# ML estimates for materials that may not exist

compound; space group; method; remark; ω_max(Γ) [cm⁻¹]
AgZnPdF₆; C2/c; ML-r2SCAN meta-GGA; without LO-TO splitting; 486